Surrogate-model predictions

Crystal	Functional	Remark	Work of separation [J/m²]
Rh(001) on an AlF3(01−12) substrate	ML-r²SCAN+rVV10	this method failed a lab check: a work of adhesion's change between two substrates	0.45